Surrogate-model predictions

crystal, symmetry, case, theory, remark, result
m-O2Zr, -, Cr–Nb defect pair (Cr_{i}–Nb_{Zr}), ML-HSE06, -, pair binding energy for Nb_{Zr}^- + Cr_{i}^0 → (Nb_{Zr}-Cr_{i})^- (positive = bound) 0.54 eV
2H-S2W, P63/mmc, Nb–Ga defect pair (Nb_{W}–Ga_{W}), ML-HSE06, shallow levels aren't counted, acceptor level (-/0) above E_v 0.07 eV
monoclinic HfO2, P21/c, Nb–Mn defect pair (Nb_{Hf}–Mn_{Hf}), ML-HSE06, shallow levels aren't counted, triple acceptor level (3-/2-) above E_v 4.95 eV
cubic AsB, F-43m, vacancy–Sn defect pair (V_{As}–Sn_{B}), surrogate HSE06, -, pair binding energy for neutral defects (positive = bound) 3.6 eV
ZnS, F-43m, "vanadium migration by the interstitial mechanism, zinc-blende, charge +1", ML-estimated r2SCAN, -, migration barrier 1.02 eV
AlN, -, Mg–As defect pair (Mg_{Al}–As_{N}), ML-predicted HSE06, shallow levels aren't counted, transition level (3+/4+) above E_v 0.45 eV
fluorite-type CaF2, -, "Hf–vacancy pair moving on the Ca sublattice, q=-2", surrogate r2SCAN, -, migration barrier 2.63 eV
diamond-cubic Ge, Fd-3m, Bi on Ge's site next to interstitial Li, estimated HSE06, -, "pair binding energy for p-type limit, E_F = E_v (positive = bound) -0.28 eV"
OZn, -, Lu–Ag defect pair (Lu_{Zn}–Ag_{Zn}), ML-HSE06, -, pair binding energy for E_F = E_v + E_g/2 (positive = bound) 0.55 eV
AsGa, -, Mg–Ga defect pair (Mg_{Ga}–Ga_{As}), estimated HSE06, -, pair binding energy for Ga_{As}^- + Mg_{Ga}^- → (Ga_{As}-Mg_{Ga})^2- (positive = bound) -0.32 eV
bixbyite In2O3, -, "diffusion of interstitial As, q=-1", ML-predicted r2SCAN, -, migration barrier 1.38 eV
α-quartz O2Si, -, C–I defect pair (C_{i}–I_{O}), ML-predicted HSE06, shallow levels aren't counted, acceptor level (-/0) above E_v 4.86 eV